Values estimated by a neural network:

Within ML-r2SCAN+rVV10, IrSbS4 (P-1) (temperature: 300) is found to have a mean lattice thermal conductivity with one isotope of each element at 300 K by the Boltzmann equation in r2SCAN of 7 W/(m K).

LiLaGeO4 (P4/nmm) (at 300 K) was studied in ML-DFT (r2SCAN), where its isotopically pure lattice thermal conductivity equals 7 W/(m K).

Within ML-DFT (r2SCAN), AcGeSbO6 (P312) (temperature: 300) is found to have a mean lattice thermal conductivity with one isotope of each element at 300 K by the Boltzmann equation in r2SCAN of 9 W/(m K).

Within ML-r2SCAN+rVV10, the rubidium holmium telluride RbHoTe2 (R-3m) (at 300 K) is found to have an isotopically pure lattice thermal conductivity of 2.7 W/(m K).

the barium cadmium nickel oxide Ba15Cd2Ni3O20 (Pm-3m) (temperature: 300) was studied in ML-DFT (r2SCAN), where its mean lattice thermal conductivity with one isotope of each element at 300 K by the Boltzmann equation in r2SCAN equals 1.5 W/(m K).

SiTe2 (I-42d) (temperature: 300) was studied in ML-DFT (r2SCAN), where its mean lattice thermal conductivity with one isotope of each element at 300 K by the Boltzmann equation in r2SCAN equals 3.1 W/(m K).

Cs2MnS2 (Ibam) (at 300 K) was studied in ML-r2SCAN+rVV10, where its isotopically pure lattice thermal conductivity equals 1.1 W/(m K).

Within ML-r2SCAN+rVV10, ordered GaSe1.5S1.5 (P4/m) (at 300 K) is found to have an isotopically pure lattice thermal conductivity of 3.0 W/(m K).

BaSi2O2N2 (Cmc2_1) (temperature: 300) was studied in ML-DFT (r2SCAN), where its mean lattice thermal conductivity with one isotope of each element at 300 K by the Boltzmann equation in r2SCAN equals 5 W/(m K).

Within ML-DFT (r2SCAN), the holmium copper sulfide HoCuS2 (Pnma) (at 300 K) is found to have an isotopically pure lattice thermal conductivity of 2.0 W/(m K).

Tb2RaGe4O12 (P-1) (at 300 K) was studied in ML-DFT (r2SCAN), where its isotopically pure lattice thermal conductivity equals 2.2 W/(m K).

Within ML-DFT (r2SCAN), the potassium zinc fluoride KZnF3 (P6_3/mmc) (at 300 K) is found to have an isotopically pure lattice thermal conductivity of 2.1 W/(m K).

Within ML-DFT (r2SCAN), GaVSi22O48 (C2) (at 300 K) is found to have an isotopically pure lattice thermal conductivity of 2.2 W/(m K).

Within ML-DFT (r2SCAN), Ag3PSe4 (P-43n) is found to have a mean lattice thermal conductivity with one isotope of each element at 300 K by the Boltzmann equation in r2SCAN of 0.3 W/(m K).

Within ML-r2SCAN+rVV10, ordered W0.25Mo0.75Se0.5S1.5 (P-6m2) (temperature: 300) is found to have a mean lattice thermal conductivity with one isotope of each element at 300 K by the Boltzmann equation in r2SCAN of 89 W/(m K).

KGdTeSe (P1) (at 300 K) was studied in ML-r2SCAN+rVV10, where its isotopically pure lattice thermal conductivity equals 2.2 W/(m K).

Sr5Si2P6 (Pbam) (at 300 K) was studied in ML-DFT (r2SCAN), where its isotopically pure lattice thermal conductivity equals 4 W/(m K).

Within ML-DFT (r2SCAN), BaSr2PN2F3 (Pna2_1) (temperature: 300) is found to have a mean lattice thermal conductivity with one isotope of each element at 300 K by the Boltzmann equation in r2SCAN of 1.4 W/(m K).

Within ML-r2SCAN+rVV10, K2Pt3SnSe6 (P-3m1) (at 300 K) is found to have an isotopically pure lattice thermal conductivity of 2.0 W/(m K).

Within ML-DFT (r2SCAN), the aluminum tantalum oxide AlTaO4 (P2_1/c) (at 300 K) is found to have an isotopically pure lattice thermal conductivity of 9 W/(m K).

Within ML-r2SCAN+U, the strontium manganese oxide SrMnO3 (P-31c) (at 300 K) is found to have an isotopically pure lattice thermal conductivity of 5 W/(m K).

the copper magnesium gallium sulfide CuMgGaS3 (Cm) was studied in ML-r2SCAN+rVV10, where its mean lattice thermal conductivity with one isotope of each element at 300 K by the Boltzmann equation in r2SCAN equals 8 W/(m K).

Within ML-r2SCAN+rVV10, Si3S7 (P2_1/c) is found to have a mean lattice thermal conductivity with one isotope of each element at 300 K by the Boltzmann equation in r2SCAN of 2.4 W/(m K).

WPO4 (Cmcm) (at 300 K) was studied in ML-r2SCAN+U, where its isotopically pure lattice thermal conductivity equals 22 W/(m K).

the sodium zinc sulfide Na6ZnS4 (Pc) (temperature: 300) was studied in ML-DFT (r2SCAN), where its mean lattice thermal conductivity with one isotope of each element at 300 K by the Boltzmann equation in r2SCAN equals 1.1 W/(m K).

FrTaBr6 (C2/c) (at 300 K) was studied in ML-r2SCAN+rVV10, where its isotopically pure lattice thermal conductivity equals 0.4 W/(m K).

Within ML-r2SCAN+rVV10, As2O5 (C2/m) (at 300 K) is found to have an isotopically pure lattice thermal conductivity of 12 W/(m K).

Within ML-DFT (r2SCAN), Ba3Ir(CN)3 (P6_3/m) (at 300 K) is found to have an isotopically pure lattice thermal conductivity of 1.9 W/(m K).

the strontium silver bismuth oxide Sr2AgBiO6 (I4/m) (at 300 K) was studied in ML-DFT (r2SCAN), where its isotopically pure lattice thermal conductivity equals 2.9 W/(m K).

CsInSi2O6 (C2/c) (at 300 K) was studied in ML-DFT (r2SCAN), where its isotopically pure lattice thermal conductivity equals 5 W/(m K).

Within ML-DFT (r2SCAN), Gd2V2O2Se3 (C2/m) (at 300 K) is found to have an isotopically pure lattice thermal conductivity of 5 W/(m K).

Li2Y6In4GaCu3Te16 (I-4) (temperature: 300) was studied in ML-DFT (r2SCAN), where its mean lattice thermal conductivity with one isotope of each element at 300 K by the Boltzmann equation in r2SCAN equals 0.6 W/(m K).